Neural-network predictions for possibly hypothetical materials

When tantalum diffusion via vacancies in Ta3Sn (#194) (path: the easiest) is calculated with ML-r²SCAN on a learned potential's paths, the migration barrier is 1.36 eV.

We ran ML-HSE06+SOC on a ZnxCd1−xTe (x = 0.125)/CdSe heterostructure, strained to CdTe (001) (remark: this method failed a lab check) and found that its valence band lineup (Zn0.125Cd0.875Te measured from CdSe) is 0.44 eV.